SrMnSnF6 (No. 143) / ML-DFT (r2SCAN) / optical index n: 1.70
dichromium tritelluride (No. 167) / ML-PBEsol+U / optical index n: 4.35
CuSbF7 (No. 74) / ML-hybrid DFT (HSE06) / optical index n: 1.406
ordered TlAgTe0.5Se1.5 (No. 81) / ML-HSEsol, of the electrons alone, at long wavelengths / optical index n: 3.39